Estimates, from a fitted model

Table. ML-estimated band gap energy [eV].
KScTe2 1.7
Ba5P2O10 5.6
Dy2Rb9Sb5 0.9
Ca0.1Co0.9O (Fm-3m) 2.3
Ba3BeP2S9 3.4
GePbS2 1.3
Na0.95K0.05ScSe2 2.3
CaTb2CuO5 2.2
Y0.8Ca0.2CoO3 1.3
Be2ZnO3 6.2
InS2 2.0
Si6Te10Pb0.02Ba0.98 1.5
K3B6O10F 6.8
Zn6Cl2O5 3.6
As2Se5 1.8
Pt2Dy2O7 2.0
MnBa3Te4 2.2
Ba3YScS6 2.6
NaInS1.37Se0.63 2.7
Ge0.98Mn0.02S2 3.3
Ga5Cd4KTe12 1.6
Lu2SN2O11 4.8
Bi3In2Na3Rb6Cl24 3.3
Ca2CdSO6 5.0